Calculated results with some random noise added

When migration of the Zr interstitial in bixbyite yttria (q = +2) is calculated with approximate r²SCAN (remark: If the spin changes on the way, to 2 unpaired electrons, the barrier in r2SCAN could be as low as 2.01 eV; If the spin changes on the way, to 2 unpaired electrons, the barrier in HSE06 could be as low as 1.94 eV), the three-dimensional migration energy is 1.9 eV.
We ran approximate r²SCAN on migration of the Pd interstitial in wurtzite beryllia (q = 0) and found that its ΔEm for migration in the (0 0 1) plane is 0.18 eV.
When vacancy-mediated Mo diffusion on the Au sublattice in fcc gold is calculated with approximate r²SCAN, the three-dimensional migration energy is 1.09 eV.
When migration of the B interstitial in rutile germania (q = +3) is calculated with approximate r²SCAN, the [0 0 1] migration barrier is 1.04 eV.
We ran approximate r²SCAN on vanadium migration by the vacancy mechanism in ZrN (space group Fm-3m) (rock-salt, on Zr's site, paired with a vacancy of Zr) (remark: The lowest form has the vacancy as far from the guest as the definition allows, so they may repel, and be kept together only by the definition) and found that its three-dimensional migration energy is 3.75 eV.
We ran approximate r²SCAN on migration of the W interstitial in 4H-silicon carbide (q = 0) and found that its ΔEm for migration in the (0 0 1) plane is 2.75 eV.
We ran approximate r²SCAN on vacancy-mediated In diffusion on the Sn sublattice in rutile stannic oxide (q = -5) (remark: r2SCAN's barrier changed by -0.46 eV from the smaller supercell to the larger, so it may not be converged in the cell's size; The guest and the vacancy have formal charges of one sign, so they may repel, and be kept together only by the definition) and found that its three-dimensional migration energy is 2.03 eV.
We ran approximate HSE06 on vacancy-mediated B diffusion on the Ga sublattice in zinc-blende gallium antimonide (q = -3) and found that its three-dimensional migration energy is 2.08 eV.
We ran approximate r²SCAN on migration of the O interstitial in zinc-blende boron nitride (q = 0) and found that its three-dimensional migration energy is 1.76 eV.
When migration of the Si interstitial in wurtzite zinc(II) oxide (q = +4) is calculated with approximate HSE06, the ΔEm for migration in the (0 0 1) plane is 2.46 eV.
When migration of the Cl interstitial in zinc-blende gallium(III) phosphide (q = -1) is calculated with approximate HSE06, the three-dimensional migration energy is 0.74 eV.
When Sn migration by the vacancy mechanism in Ta (space group Im-3m) (bcc, on Ta's site, paired with a vacancy of Ta) is calculated with approximate r²SCAN, the three-dimensional migration energy is 1.19 eV.
We ran approximate r²SCAN on migration of the Mn interstitial in θ-aluminum oxide (q = +2, unpaired electrons: 5) and found that its [0 1 0] migration barrier is 0.95 eV.
We ran approximate HSE06 on Si migration by the interstitial mechanism in CdTe (space group F-43m) (zinc-blende, charge +2) and found that its three-dimensional migration energy is 0.59 eV.
When migration of the K interstitial in β-silicon nitride (q = +1) is calculated with approximate r²SCAN, the [0 0 1] migration barrier is 0.04 eV.
We ran approximate HSE06 on migration of the Au interstitial in rutile titania (q = +3) (remark: The test that the top is a first-order saddle didn't settle) and found that its [0 0 1] migration barrier is 0.23 eV.
When vacancy-mediated Mg diffusion on the La sublattice in hexagonal lanthana (q = -4) is calculated with approximate r²SCAN (remark: The guest and the vacancy have formal charges of one sign, so they may repel, and be kept together only by the definition), the ΔEm for migration in the (0 0 1) plane is 1.17 eV.
We ran approximate r²SCAN on vacancy-mediated Mg diffusion on the Sc sublattice in bixbyite scandia (q = -4) (remark: The guest and the vacancy have formal charges of one sign, so they may repel, and be kept together only by the definition) and found that its three-dimensional migration energy is 2.03 eV.
We ran approximate r²SCAN on migration of the Ru interstitial in fluorite-type calcium fluoride (q = +1, unpaired electrons: 3) (remark: 1 of the search's elastic bands or relaxations gave no result, which could hide a lower path; r2SCAN's barrier changed by -0.36 eV from the smaller supercell to the larger, so it may not be converged in the cell's size) and found that its three-dimensional migration energy is 2.76 eV.
When migration of the P interstitial in zinc-blende ZnSe (q = -1) is calculated with approximate r²SCAN, the three-dimensional migration energy is 1.22 eV.
When Fe migration by the interstitial mechanism in ZnTe (space group F-43m) (zinc-blende, charge +1, unpaired electrons: 3) is calculated with approximate r²SCAN (remark: The search reached its limit of time before it had tried every likely hop, so a lower path is likelier than usual), the three-dimensional migration energy is 0.58 eV.
When migration of the In interstitial in bulk 2H-molybdenum disulphide (q = +1) is calculated with approximate r²SCAN (remark: r2SCAN's barrier changed by -0.25 eV from the smaller supercell to the larger, so it may not be converged in the cell's size), the ΔEm for migration in the (0 0 1) plane is 1.27 eV.
When Ti migration by the interstitial mechanism in HfSiO4 (space group I41/amd) (zircon-type, charge +2, unpaired electrons: 2) is calculated with approximate HSE06, the [0 0 1] migration barrier is 0.49 eV.
We ran approximate r²SCAN on migration of the Cu interstitial in wurtzite gallium(III) nitride (q = +1) and found that its ΔEm for migration in the (0 0 1) plane is 0.63 eV.
We ran approximate r²SCAN on migration of the N interstitial in C54 titanium disilicide and found that its [0 1 1] migration barrier is 0.87 eV.
When Br migration by the interstitial mechanism in C (space group Fd-3m) (diamond-cubic, charge +1) is calculated with approximate r²SCAN, the three-dimensional migration energy is 5.92 eV.
When migration of the Na interstitial in β-gallium(III) oxide (q = +1) is calculated with approximate r²SCAN, the [0 1 0] migration barrier is 0.42 eV.
When migration of the C interstitial in zinc-blende aluminum arsenide (q = 0, unpaired electrons: 2) is calculated with approximate HSE06 (remark: The search reached its limit of time before it had tried every likely hop, so a lower path is likelier than usual; If the spin changes on the way, to 0 unpaired electrons, the barrier in r2SCAN could be as low as 0.93 eV; If the spin changes on the way, to 0 unpaired electrons, the barrier in HSE06 could be as low as 0.80 eV), the three-dimensional migration energy is 1.95 eV.
When migration of the As interstitial in zinc-blende ZnS (q = +1) is calculated with approximate r²SCAN, the three-dimensional migration energy is 1.06 eV.
We ran approximate r²SCAN on vacancy-mediated vanadium diffusion on the Cu sublattice in fcc copper and found that its three-dimensional migration energy is 0.13 eV.
When migration of the Au interstitial in diamond-cubic silicon (q = +1) is calculated with approximate r²SCAN, the three-dimensional migration energy is 0.29 eV.
When vacancy-mediated Ru diffusion on the Mo sublattice in bcc molybdenum is calculated with approximate r²SCAN, the three-dimensional migration energy is 1.37 eV.